{"compound": "ZnVO(AsO4)", "space_group": "P6_3mc", "method": "ML-r2SCAN+U", "energy span of the magnon dispersion [meV]": 14.8}
{"compound": "MgTm2O4", "space_group": "Imma", "method": "ML-r2SCAN", "hole-polaron mass m_pol [mₑ]": 6.1}
{"compound": "ReCoP", "space_group": "Pnma", "method": "ML-r2SCAN", "interband ε_2 at 2 eV": 27.9}
{"compound": "film of α-W (110) on emplectite BiCuS2 (100), lattice match 3", "method": "ML-r2SCAN+rVV10 with HSE06 band edges", "remark": "this method failed a lab check", "p-type SBH [eV]": 0.89}
{"compound": "Sb2SiTe4", "space_group": "R3m", "method": "ML-HSE06", "predicted band gap including spin-orbit coupling [eV]": 0.03}
{"compound": "magnesium tin nitride", "space_group": "I-42d", "method": "ML-r2SCAN shifted to the HSE06 gap", "RI at 589 nm (polarization ⊥ c)": 2.48}
{"compound": "Zr9TaCu3Pd2Se22", "space_group": "Pmmm", "method": "ML-r2SCAN+rVV10", "DOS at E_F [per eV per atom]": 0.237}
{"compound": "Cr8In4Sb3AsO24", "space_group": "R3", "method": "ML-r2SCAN+U", "electron effective mass along c [mₑ]": 1.10}
{"compound": "LaSi2Al", "space_group": "Cmcm", "method": "ML-r2SCAN", "interband ε_2 at 3 eV": 17.0}
{"compound": "La11NiGe6H12", "space_group": "Ama2", "method": "ML-r2SCAN", "ρλ product along the least favorable axis [×10⁻¹⁶ Ω m²]": 171}
{"compound": "Ni4AuCu8", "space_group": "F-43m", "method": "ML-r2SCAN", "interband ε_2 at 5 eV": 5.58}
{"compound": "CaReO3", "space_group": "C2/m", "method": "ML-r2SCAN shifted to the HSE06 gap", "theoretical maximum power conversion efficiency of a 0.5 μm thick solar cell from direct absorption [%]": 14.2}
{"compound": "BeB2Se4", "space_group": "I-4", "method": "ML-r2SCAN+rVV10", "cohesive energy (E_coh) [eV per atom]": 4.28}
{"compound": "C15 PrMg2 (110) on top of monoclinic TaON (111)", "method": "ML-r2SCAN+rVV10", "interface dipole (ID) [eV]": -1.17}
{"compound": "In0.0625Al0.9375P/MgS on In0.25Ga0.75As(001)", "method": "ML-HSE06 + SOC", "predicted band gap of MgS [eV]": 4.20}
{"compound": "BaSr2NiSe4", "space_group": "P2/m", "method": "ML-r2SCAN and r2SCAN+rVV10", "maximum polar-mode LO frequency ω_LO [cm^-1]": 227}